crystal; symmetry; method; result
hexagonal Na2LiAs; P63/mmc, #194; ML-r²SCAN; electronic permittivity by r2SCAN 6.50
CaAl2O4; Fd-3m; ML-r²SCAN; electronic permittivity by r2SCAN 3.14
triclinic Be12Al3Si6As3Se14; P-1, #2; ML-r²SCAN; electronic permittivity 6.99
monoclinic barium trimolybdate; Cm, #8; ML-r2SCANh; electronic permittivity 4.26
MgCoO(PO4); P-1; ML-HSE; electronic permittivity 3.93
cubic mercury difluoride; Fm-3m, #225; ML-HSE; electronic permittivity 3.07
monoclinic BaCa3C4O12; Pm, #6; ML-r²SCAN; electronic permittivity by r2SCAN 2.72
tetragonal Y2Hf2O5S2; I4/mmm, #139; ML-HSE; electronic permittivity 4.51
AgDySe2; C2/c; ML-HSE; electronic permittivity 7.43
AgAuS2; P3m1; ML-r²SCAN; electronic permittivity 11.3
trigonal InAlTeO6; P-31c, #163; ML-r²SCAN; electronic permittivity by r2SCAN 3.72
hexagonal Na3Ta7WO22; P63/m, #176; ML-HSE; electronic permittivity 4.43
In2Si4Sb4O17; Pm-3m; ML-r²SCAN; electronic permittivity 3.77
triclinic ZnBiGaTe3S; P1, #1; ML-HSE; electronic permittivity 9.8
orthorhombic Be2GeSiN4; Pmn21, #31; ML-r²SCAN; electronic permittivity 4.50
monoclinic BaNi3Se4; Cm, #8; ML-r²SCAN; electronic permittivity 10.5
monoclinic SrGe5(As2Se6)3; Pc, #7; ML-HSE06, on the structure from r2SCAN+rVV10; electronic permittivity in HSE06 8.6
Sr3Si4P6; P21/m; ML-r²SCAN; electronic permittivity 8.4
tetragonal Ba3SrLu2Bi2O12; P-4m2, #115; ML-r²SCAN; electronic permittivity by r2SCAN 4.44
orthorhombic Ce2Th3Zr3O16; Amm2, #38; ML-r2SCANh; electronic permittivity 4.90
stannite-type copper magnesium tin sulfide; -; ML-r2SCAN and r2SCAN+rVV10; electronic permittivity 7.84
orthorhombic Li2CdSiO4; Pmn21, #31; ML-HSE06, on the structure from r2SCAN; electronic permittivity in HSE06 2.93
cubic strontium indium oxide; Fd-3m, #227; ML-r²SCAN; electronic permittivity by r2SCAN 3.74
tetragonal Rb2CdSiS4; I-42m, #121; ML-r²SCAN; electronic permittivity by r2SCAN 3.99